Machine-learning estimates, not calculations

1. YAg(100)/hexagonal MoTe2(0001) stack: ML-predicted r²SCAN+rVV10 (remark: this method failed a lab check: work of separation) W_sep 1.5 J m⁻²